A fitted model's guesses for known or invented materials (not calculations)

formula & space group & case & method & remark & result \\
\hline
In$_{0.5}$Al$_{0.125}$Ga$_{0.375}$As–InAs heterointerface, (001) orientation, at the in-plane lattice constant of InP & - & - & ML-HSE06 + SOC & this method failed a lab check & band offset CBM(second layer) − CBM(first layer) -0.3 eV \\
amorphous Si98Al2 oxide & - & - & ML-r²SCAN+rVV10 & a learned potential made the glass & mass density ρ$_{m}$ 2.2 g/cm^3 \\
LaCoTeN & P4/nmm & - & ML-DFT-r2SCAN & - & K$_{0}$ 72 GPa \\
amorphous Co62Ta33P5 & - & - & ML-DFT-r2SCAN & a learned potential made the glass & formation energy 0.0 eV per atom \\
C$_{10}$H$_{4}$ClPtO$_{4}$S & P-1 & - & ML-r²SCAN+rVV10 & - & valence-band hole effective mass 6 mₑ \\
BeSe(110)/Cu$_{3}$VSe$_{4}$(110) heterointerface & - & - & ML-r²SCAN+rVV10 with HSE06 band edges & - & band offset VBM(film) − VBM(substrate) -1.1 eV \\
NbPdCu & P-6m2 & - & ML-DFT-r2SCAN & - & predicted bandgap 0.0 eV \\
Ce2Y2Te7 & P-6 & - & ML-DFT-r2SCAN & - & shear modulus 26 GPa \\
RbLuO$_{2}$(10-14)/SnTe(100) heterointerface & - & - & ML-r²SCAN+rVV10 with HSE06 band edges & - & band offset VBM(film) − VBM(substrate) -2.5 eV \\
YSc2Pt2 & I4/mmm & (100) surface & ML-DFT-r2SCAN & - & specific surface energy 1.3 J m⁻² \\
Sc$_{3}$BC$_{3}$ & Pmma & - & ML-r²SCAN+rVV10 & - & K$_{0}$ 138 GPa \\
RbRhSeS & P2$_{1}$ & - & ML-DFT-r2SCAN & - & m$_{e}$* 0.8 mₑ \\
Sn & I41/amd & dilute Zn solute & ML-DFT-r2SCAN & - & solution enthalpy referenced to the pure solute element 0.4 eV \\
CaSi on diamond(111) & - & - & ML-r²SCAN with HSE06 band edges & this method failed a lab check & n-type SBH 3.9 eV \\
intermetallic ThAu$_{3}$ & Pmmn & - & ML-DFT-PBEsol & - & predicted bandgap 0.0 eV \\
Cu2ZnSnS4 & I-4 & Ge on Zn's site, in the growth that favours it most & ML-r²SCAN with HSE06 band edges & further charges may be stable & defect formation energy at mid-gap 1.0 eV \\
Ba$_{4}$In$_{2}$Te$_{2}$S$_{5}$ & P4/mbm & Sb substitutional on Te (SbTe) & ML-DFT-HSE06 & further charges may be stable & (+1/0) CTL above the VBM 0.7 eV \\
barium zinc tin selenide BaZnSnSe$_{4}$ & I-4 & (1 0 2) slab & ML-DFT-r2SCAN & - & ionization potential (IP) 5.6 eV \\
calcium tin fluoride CaSnF$_{6}$ & P-1 & - & ML-PBEsol+U & - & electronic dielectric constant 2.0 \\
yttrium copper zirconium selenide Y$_{2}$Cu$_{2}$ZrSe$_{5}$ & C2/m & - & ML-DFT-r2SCAN & without LO-TO splitting & highest phonon wavenumber at q = 0 (without LO–TO splitting) 228 cm⁻¹ \\
Sr5MgSiGe2O12 & P4/mmm & (111) surface & ML-DFT-r2SCAN & - & ionization potential (IP) 4.5 eV \\
Au$_{2}$P$_{2}$S$_{6}$(02-21) surface & R-3m & - & an ML model of the study of adsorption in HSE06+D4 (starting from r²SCAN+rVV10's structures) & - & energy change on hydrogen adsorption using the HSE06 hybrid functional with Grimme's D4 dispersion 0.5 eV \\
silver cadmium gallium sulfide AgCdGaS$_{3}$ & Cm & (0 1 0) slab, from the bulk band edges & ML-DFT-HSE06 & - & ionization potential (IP) 6.1 eV \\
HfVFeAs$_{2}$Ir$_{2}$(0 1 0) surface & Cm & - & ML-DFT-r2SCAN & - & specific surface energy 1.7 J m⁻² \\